Surrogate-model predictions

cubic SrMg (100) with a tetragonal Ti5Si4 (001) overlayer was studied in estimated r2SCAN+rVV10, where its separation work equals 2.24 J/m². Within estimated r2SCAN+rVV10, I41/amd Mo2N(001) on R-3m RbLaS2(0001) (remark: this method failed a lab check: work of separation) is found to have a separation work of 0.27 J/m². Within estimated r2SCAN+rVV10, P63/mmc Sr(10-11) on P-3m1 MgAl2C2(10-11) (remark: this method failed a lab check: work of separation) is found to have a separation work of 0.98 J/m². Within estimated r2SCAN+rVV10, K(110) on TiO2(101) (anatase structure) (remark: this method failed a lab check: a work of adhesion's change between two substrates) is found to have an ideal work of separation (W_sep) of 1.05 J/m². rhombohedral IrF3 (0001) with a rhombohedral TeO3 (0001) overlayer was studied in estimated r2SCAN+rVV10, where its separation work equals 3.06 J/m². hexagonal Co (10-10) with a tetragonal NbIr (101) overlayer was studied in estimated r2SCAN+rVV10, where its separation work equals 4.52 J/m². Within estimated r2SCAN+rVV10, orthorhombic Si2N2O (100) with a cubic LaRh2 (110) overlayer (remark: this method failed a lab check: work of separation) is found to have a separation work of 3.02 J/m². Within estimated r2SCAN+rVV10, orthorhombic Ba2In2O5 (100) with a tetragonal CdSnAs2 (100) overlayer is found to have a separation work of 2.06 J/m². Pm-3m Sc3InN(110) on R-3 Ba2BiSbO6(11-20) was studied in estimated r2SCAN+rVV10 (remark: this method failed a lab check: work of separation), where its separation work equals 3.99 J/m². Within estimated r2SCAN+rVV10, Li(110) on TiAl-ended Ti3AlC(111) (antiperovskite structure) (remark: this method has passed no lab check, and failed one on pairs that react) is found to have an ideal work of separation (W_sep) of 1.83 J/m². Within estimated r2SCAN+rVV10, Pm-3m LaMg(100) on I41md TaAs(001) is found to have a separation work of 2.9 J/m². P4/nmm PrOCl(001) on P63mc CdBr2(0001) was studied in estimated r2SCAN+rVV10, where its separation work equals 0.2 J/m². Within estimated r2SCAN+rVV10, monoclinic NbSb2 (20-1) with a hexagonal VB2 (10-12) overlayer is found to have a separation work of 2.38 J/m². cubic ScS (100) with a tetragonal HfSiS (001) overlayer was studied in estimated r2SCAN+rVV10, where its separation work equals 1.41 J/m². cubic NaBr (100) with a rhombohedral TlBiS2 (0001) overlayer was studied in estimated r2SCAN+rVV10, where its separation work equals 0.19 J/m². orthorhombic MgGeN2 (100) with a hexagonal Ru (10-10) overlayer was studied in estimated r2SCAN+rVV10 (remark: this method failed a lab check: work of separation), where its separation work equals 2.79 J/m². a Na (110)/ZnGa2O4 (001) stack was studied in estimated r2SCAN+rVV10 (remark: this method failed a lab check: a work of adhesion's change between two substrates), where its ideal work of separation (W_sep) equals 1.26 J/m². Within estimated r2SCAN+rVV10, cubic CaF2 (111) with a rhombohedral NaLuS2 (0001) overlayer is found to have a separation work of 0.38 J/m². Within estimated r2SCAN+rVV10, Fm-3m ScSe(100) on Pm-3m KZnF3(110) (remark: this method failed a lab check: work of separation) is found to have a separation work of 1.32 J/m². Within estimated r2SCAN+rVV10, hexagonal Ti (10-11) with a cubic TbAs (100) overlayer is found to have a separation work of 2.59 J/m². Within estimated r2SCAN+rVV10, cubic C (100) with a cubic Ti3AlN (100) overlayer (remark: this method failed a lab check: work of separation) is found to have a separation work of 5.47 J/m². rhombohedral NaHoS2 (10-14) with an orthorhombic RbO (001) overlayer was studied in estimated r2SCAN+rVV10, where its separation work equals 0.26 J/m². Within estimated r2SCAN+rVV10, cubic K (100) with a cubic YPt2 (100) overlayer is found to have a separation work of 1.33 J/m². rhombohedral Bi (0001) with a cubic ZrN (100) overlayer was studied in estimated r2SCAN+rVV10, where its separation work equals 0.88 J/m².